Machine-learning estimates, not calculations

formula  functional  remark  W_sep [J/m^2]
Cu₃Au(111)/LiCl(001) (rock salt type) interface  ML-predicted r2SCAN+rVV10  this method failed a lab check: a work of adhesion's change between two substrates  0.4
tetragonal Ag₂BaGeS₄(110) on a rhombohedral Y₆WO₁₂(101̄1) substrate  ML-predicted r2SCAN+rVV10  -  1.5
R-3m PtCoO2(0001) on P-6m2 GaSe(0001)  ML-predicted r2SCAN+rVV10  this method failed a lab check: work of separation  2.1
tetragonal NbAs(001) on a rhombohedral Ti₂O₃(0001) substrate  ML-predicted r2SCAN+rVV10  -  2.4